Output of a DFT surrogate for materials that may not exist (not simulated directly)

- PbHf0.25Sn0.75O3/silver niobate interface, (001) orientation, at the in-plane lattice constant of GdScO3: an ML model of a dielectric-dependent hybrid + spin-orbit coupling (remark: this method failed a lab check) electron barrier from the first layer into the second -0.98 eV
- Al0.5625Ga0.4375As0.375Sb0.625/In0.3125Al0.6875As0.5625Sb0.4375 interface, (001) orientation, at the in-plane lattice constant of InP: ML-HSE06 + spin-orbit coupling (remark: this method failed a lab check) electron barrier from the first layer into the second -0.10 eV
- amorphous SiO2/HfO2 stack with an oxide layer whose cations are 75% protactinium and 25% magnesium: ML-DFT-r2SCAN (remark: a learned potential made the glass; this method failed a lab check; the HfO2 is largely crystalline) threshold shift -0.195 V
- SrTi0.25Ge0.75O3/PbZr0.25Ge0.75O3 interface, (001) orientation, at the in-plane lattice constant of SrZr0.75Hf0.25O3: an ML model of a dielectric-dependent hybrid + spin-orbit coupling (remark: this method failed a lab check) electron barrier from the first layer into the second 0.16 eV
- amorphous silicon tungsten calcium oxide (Si0.57W0.33Ca0.1O2.23): ML-r²SCAN+rVV10 (remark: a learned potential made the glass) Young's modulus 45.7 GPa
- PdCrCoGa (F-43m): ML-DFT-r2SCAN formation energy -0.19 eV/atom
- silver (001)–sodium tantalate (120) interface: ML-r²SCAN+rVV10 with HSE06 band edges electron barrier 0.04 eV
- nickel (001)–Al-terminated Nb2AlC (0001) interface: ML-r²SCAN+rVV10 (remark: this method failed a lab check) work of separation 4.70 J/m²
- Pd2Si (I4/mmm), (101) surface: ML-DFT-r2SCAN surface energy 1.27 J/m2
- BaCaLuHO3 (Pnma): ML-DFT-r2SCAN electron effective mass 1.23 m_e
- CsPdH3 (P6_3/mmc), (Cs_H + H_Cs) defect complex, charge: 0: ML-DFT-r2SCAN energy to exchange two nearby atoms 4.15 eV
- Sc5Pm2Ta3Co10 (R-3m), (01-12) surface: ML-DFT-r2SCAN surface energy 2.01 J/m2